Calculated results with some random noise added

formula; symmetry; system; theory; remark; result
m-ZrO2; -; La replacing a Zr atom paired with Mg on the Zr site; approximate HSE06; "the host may rearrange around La_Zr–Mg_Zr(+1); a lower state of La_Zr–Mg_Zr(+1) may be missing; the host may rearrange around La_Zr(+2); the host may rearrange around Mg_Zr(+2)"; binding energy for E_F pinned at the host's own trapped hole's level 0.92 eV
monoclinic HfO2; -; C on O's site next to Mg on Hf's site; approximate HSE06; -; binding energy of the complex formed via C_O(+4) + Mg_Hf(-2) → C_O–Mg_Hf(+2) 3.39 eV
beta-Ga2O3; C2/m; 1NN complex of Be occupying one Ga site with Ti substituting for Ga; approximate HSE06; -; stabilization energy of the pair in Be_Ga(-1) + Ti_Ga(+1) → Be_Ga–Ti_Ga(0) 0.36 eV
4H-SiC; P63mc; nearest-neighbour configuration of the Al-on-Si substitution and one Al atom in place of a host Si atom; approximate HSE06; -; binding energy (Fermi level at mid-gap) -0.62 eV
zinc-blende GaAs; -; Se_As-Sn_Ga complex; approximate HSE06; -; binding energy (positive if they attract) (Se_As(+1) + Sn_Ga(+1) + 2 e⁻ → Se_As–Sn_Ga(0)) 0.6 eV
silicon; -; Ge on the Si sublattice in the first coordination shell of a single Si interstitial; approximate HSE06; -; stabilization energy of the pair in Ge_Si(0) + Si_i(+2) → Ge_Si–Si_i(+2) -0.02 eV